Machine-learning estimates (not simulated directly)

Lu5Si3 on AlGaN2(0001); ML-r²SCAN; interface energy: -0.22 J/m2
CuSe2 on Ga2AsP(001); ML-r²SCAN; interface energy: 0.17 J/m2
ZrOs on InP(100); ML-r²SCAN; interface energy: 0.19 J/m2
NbRh3 on AlGaSb2(001); ML-r²SCAN; interface energy: 0.25 J/m2
RuO2 on AlGaN2(000-1); ML-r²SCAN; interface energy: -2.40 J/m2
ErSb on β-Ga2O3(001); ML-r²SCAN; interface energy: -2.61 J/m2
Mo2N on ZnSe(110); ML-r²SCAN; interface energy: 1.35 J/m2
Ta2AlC on 6H-SiC(000-1); ML-r²SCAN; interface energy: 0.50 J/m2
PdGa on CdZnTe2(001); ML-r²SCAN; interface energy: 0.88 J/m2
ZrW2 on InAlP2(001); ML-r²SCAN; interface energy: -0.10 J/m2
VAu2 on AlN(0001); ML-r²SCAN; interface energy: 1.54 J/m2
NbO on BP(110); ML-r²SCAN; interface energy: -0.08 J/m2